Estimates, from a fitted model

For each compound: ML-estimated Debye temperature Θ_D [K]; ML-estimated Hill shear modulus [gigapascals]; ML-estimated melting point [K]; ML-estimated atomic volume [Å^3]; ML-estimated bulk modulus K [gigapascals]
NiO3 is 505 60 892 9.94 82
CoSiAu is 319 63 1241 13.55 170
Si0.99Al0.01 (space group Cmce, orthorhombic) is 569 53 1395 20.5 88
Ti4Rh2S is 352 73 1807 15.07 186
SmBi2 (space group Cmcm, orthorhombic) is 161 24.4 1342 29.8 57
YbBi3 is 130 17.5 992 29.8 50
Hf6OsSb2 is 256 72 2413 20.9 139
Li0.15Ag0.85Br is 139 7.7 675 25.0 32.2
Zr3SiGe2 is 447 87 2307 18.15 135
LiTaSe2 is 293 47.6 1644 17.74 76
Nd0.98Sb0.7857In0.0243Se1.21 (space group P4/nmm, tetragonal) is 236 33.7 1726 26.3 70
TiNbVN3 is 736 165 2445 9.79 282
MgAl1.99Cr0.01S4 is 437 36.0 1474 19.21 71
SmCu4Au is 267 42.8 1399 15.22 123
LaGa4Ge2Ir is 291 45.2 1279 19.07 102
Cs2Ni3S4 is 181 11.8 1277 24.4 24.8
Lu2GePd2 is 222 37.4 1608 19.22 111
CrRhP is 395 87 1670 13.19 178
Bi2Rh3.47Co0.03S2 is 197 32.9 1219 18.74 105
EuNiBi4 is 140 19.1 888 27.7 48.9
ScAsRh is 294 64 1856 16.29 139
Eu0.02Sc0.98 is 337 29.7 1722 25.3 55
Cu0.75Fe0.25 is 344 51 1231 11.95 136
MgMn11 is 430 69 1486 13.13 110